Surrogate-model predictions

When P4/nmm WO3(001) on P4/nmm NdSF(001) is calculated with ML-predicted r2SCAN+rVV10, the work of interfacial separation is 0.62 J m-2.